* ZrTi7Co7Sb8Mo (space group P-3c1): ML-r2SCAN, from the Fermi surface mean plasma frequency 1.50 eV